Estimated by a model fitted to DFT

crystal & system & theory & remark & transition level above valence band (+1/0) [eV] \\
\hline
monoclinic HfO2 & La_Hf-F_i pair & ML-estimated HSE06 & shallow levels aren't counted & 0.41 \\